## C26H20Sb2Al6 (P-1)
ML-r²SCAN+rVV10 results
electron effective mass m*: 2.34 m_e

## GeO3SV2 (Pbcn)
ML-r2SCAN results
electron effective mass m*: 1.27 m_e

## Li2Hg3Cl8 (C2/m)
ML-r²SCAN+rVV10 results
electron effective mass m*: 0.53 m_e

## C28H28CuN2O8 (P-1)
ML-r²SCAN+rVV10 results
electron effective mass m*: 19.7 m_e